trigonal LiSrCrF₆ (space group P312, trigonal) was studied in ML-r2SCAN+U, where its bulk modulus equals 62 GPa.
monoclinic Si₂SnGeIr₂S₃ (space group P2₁/m, monoclinic) was studied in ML-r2SCAN+rVV10, where its bulk modulus equals 115 GPa.
Nb4CoSi (space group Cmmm) was studied in ML-DFT-r2SCAN, where its bulk modulus equals 191 GPa.
monoclinic BaScN₃ (space group C2/m, monoclinic) was studied in ML-DFT-r2SCAN, where its bulk modulus equals 74 GPa.
tetragonal Zr₄PdMg (space group I422, tetragonal) was studied in ML-DFT-r2SCAN, where its bulk modulus equals 98 GPa.
monoclinic TaSb₂ (space group C2/m, monoclinic) was studied in ML-DFT-r2SCAN, where its bulk modulus equals 111 GPa.
Within ML-DFT-r2SCAN, cubic ScHfPtCr (space group F4̄3m, cubic) is found to have a bulk modulus of 129 GPa.
Within ML-DFT-r2SCAN, Bi4As2Rh9 (space group P4/nmm) is found to have a bulk modulus of 109 GPa.
orthorhombic LaYP (space group Pnnm, orthorhombic) was studied in ML-DFT-PBEsol, where its bulk modulus equals 61 GPa.
Within ML-DFT-r2SCAN, monoclinic SrCaHfBe₂CuSi₃ (space group Pm, monoclinic) is found to have a bulk modulus of 84 GPa.
tetragonal Ba₅Sr₂O₅(O₂)₂ (space group I4/mmm, tetragonal) was studied in ML-DFT-r2SCAN, where its bulk modulus equals 76 GPa.
Within ML-r2SCAN+U, NiIrAsO6 (space group P42nm) is found to have a bulk modulus of 233 GPa.
Within ML-r2SCAN+U+rVV10, orthorhombic MnZr₂O₆ (space group Pbcn, orthorhombic) is found to have a bulk modulus of 202 GPa.
Within ML-r2SCAN+rVV10, cubic LuGe₃ (space group Pm3̄m, cubic) is found to have a bulk modulus of 89 GPa.
Within ML-r2SCAN+rVV10, trigonal ordered WTe₀.₅Se₁.₅ (space group P3m1, trigonal) is found to have a bulk modulus of 49.5 GPa.
hexagonal Th₂Mg₃In (space group P6₃/mmc, hexagonal) was studied in ML-r2SCAN+rVV10, where its bulk modulus equals 58 GPa.
Within ML-DFT-r2SCAN, orthorhombic Mg₂TiAlB₈ (space group Ima2, orthorhombic) is found to have a bulk modulus of 183 GPa.
Within ML-DFT-r2SCAN, orthorhombic HfMg₃TaB₂Au₃ (space group Cmmm, orthorhombic) is found to have a bulk modulus of 125 GPa.
Within ML-DFT-r2SCAN, tetragonal La₅ScMg₄ (space group P4/mmm, tetragonal) is found to have a bulk modulus of 33.4 GPa.
Within ML-DFT-r2SCAN, tetragonal Pd₆InSn (space group P4/mmm, tetragonal) is found to have a bulk modulus of 162 GPa.
Within ML-r2SCAN+rVV10, tetragonal YPd₄Ag₂ (space group P4₂/mnm, tetragonal) is found to have a bulk modulus of 137 GPa.
tetragonal Nb₂Au (space group I4/mmm, tetragonal) was studied in ML-DFT-r2SCAN, where its bulk modulus equals 188 GPa.
orthorhombic MgInMoF₆ (space group Imma, orthorhombic) was studied in ML-r2SCAN+U, where its bulk modulus equals 48.4 GPa.
TlBiTeS (space group R-3m) was studied in ML-r2SCAN+rVV10, where its bulk modulus equals 37.3 GPa.
monoclinic Ca₃Y₂MgAgPt₅ (space group Pm, monoclinic) was studied in ML-DFT-r2SCAN, where its bulk modulus equals 84 GPa.
Within ML-DFT-r2SCAN, trigonal LaAgTe₂ (space group P3m1, trigonal) is found to have a bulk modulus of 42.9 GPa.
AgAsNd2S6 (space group P-1) was studied in ML-r2SCAN+rVV10, where its bulk modulus equals 55 GPa.
orthorhombic Sb₂N₃F (space group Amm2, orthorhombic) was studied in ML-DFT-r2SCAN, where its bulk modulus equals 53 GPa.
Within ML-r2SCAN+rVV10, trigonal Sn(SeO₃)₂ (space group P3̄, trigonal) is found to have a bulk modulus of 34.5 GPa.
Within ML-DFT-r2SCAN, monoclinic Hf₂Cr₆Tc₂N₇ (space group C2/m, monoclinic) is found to have a bulk modulus of 223 GPa.
Within ML-r2SCAN+rVV10, orthorhombic Cs₇TaP₄ (space group Pmn2₁, orthorhombic) is found to have a bulk modulus of 16.9 GPa.
rhombohedral Cu₃VTe₃S (space group R3m, rhombohedral) was studied in ML-r2SCAN+rVV10, where its bulk modulus equals 40.9 GPa.